Approximate values: calculated results with some random noise added.

Approximate HSE06 | an interstitial hydrogen atom paired with an aluminum dopant on a hafnium site in ordered Hf0.5Zr0.5O2 (#7, ordered alloy) | Eb for neutral pair from neutral constituents (energy cost of separating the pair) | about 5.28 eV
[approximate r2SCAN (Ansatz, relaxing)] The ΔE_seg per defect for a Σ11(113) grain boundary in Cu with a vacancy at the most open host site and substitutional S at the tightest site (2-fold supercell) is about -0.20 eV.
For I41/amd HfSiO4(100) on I-42d AgGaSe2(101), the band offset VBM(film) − VBM(substrate) expected from approximate r2SCAN+rVV10 with HSE06 band edges is -4.1 eV.
Approximate r2SCAN (VASP, unrelaxed) puts the energy change on segregation from the bulk for sample 14 of the contact of amorphous Ti0.50Si0.50 on silicon with Si replaced by S at plane 2, site 1 (4 Si neighbours) at about -1.41 eV.
The approximate HSE06+SOC value of the band offset VBM(first layer) − VBM(second layer) for the Ga0.1875Al0.8125N/Ga0.8125Al0.1875N heterojunction (substrate: Al0.1875Ga0.8125N(0001)) (remark: this method failed a lab check: barrier for holes) is -0.4 eV.
The predicted (2−/4−) defect level below the bottom of the conduction band for a silicon antisite on the nitrogen site paired with an oxygen dopant on a nitrogen site in β-N4Si3 (remark: some electrons of O_N–Si_N(-4) may be the host's own; O_N–Si_N(-4) may not be converged), using approximate HSE06, is 0.47 eV.
For an interstitial hydrogen atom paired with a scandium dopant on a zirconium site in monoclinic O2Zr (#14), the approximate HSE06 Eb for neutral pair from neutral constituents (energy cost of separating the pair) is about 5.18 eV.
Approximate r2SCAN+rVV10 with HSE06 band edges puts the band offset VBM(bottom layer) − VBM(top layer) for a MoS2/HfSe2 heterobilayer (remark: this method failed a lab check: barrier for holes) at about 0.91 eV.
For the band offset CBM(second layer) − CBM(first layer) for the β-AlGaO3/β-Ga1.5Al0.5O3 heterojunction (substrate: β-Al0.5Ga1.5O3(001)), the approximate dielectric-dependent hybrid+SOC value is about -0.5 eV.
For the Zn0.8125Mg0.1875O/Zn0.9375Mg0.0625O heterojunction (substrate: GaN(0001)), the approximate HSE06+SOC band offset CBM(second layer) − CBM(first layer) is 0.15 eV.
This section concerns scandium incorporated on aluminum, gallium or indium sites at the interface between In0.5Al0.5P and the In0.5Ga0.5P(001) substrate (1.55×10¹⁴ atoms/cm²), whose segregation energy from bulk In0.5Al0.5P in approximate HSE06 is about -0.02 eV.
The approximate r2SCAN+rVV10 with HSE06 band edges band offset CBM(film) − CBM(substrate) for a film of cubic CdTe(110) on tetragonal PbTiO3(100) is about -0.45 eV.
When aluminum hopping between interstitial positions in N2OSi2 (#36, orthorhombic, 1+ charge state) is treated with approximate r2SCAN, the barrier to migration in the [0 0 1] direction is about 0.63 eV.
Based on approximate r2SCAN, the metastable (1−/2−) defect level above the top of the valence band for an yttrium dopant on a zirconium site paired with a lanthanum dopant on a zirconium site in ordered Hf0.5Zr0.5O2 (#7, ordered alloy) is estimated at about 0.6 eV.
